{"compound": "monoclinic trimagnesium diantimonide", "space_group": "#12", "method": "ML-r²SCAN+rVV10", "F_vib including zero-point energy at 100 K [meV/atom]": 23.4}
{"compound": "Ho2O2S", "space_group": "P-3m1", "method": "ML-r2SCAN meta-GGA", "Debye temperature ΘD based on the mean phonon frequency ⟨ω⟩ [K]": 530}
{"compound": "rhombohedral Hf3Sc6Fe3Si6Ge2", "space_group": "#160", "method": "ML-r2SCAN meta-GGA", "product of resistivity and mean free path [×10⁻¹⁶ Ω m²]": 48.6}
{"compound": "Sr2CdWO6", "space_group": "I4/m", "system": "(100) surface", "method": "ML-r2SCAN meta-GGA", "offset of occupied surface levels above the VB edge [eV]": 0.467}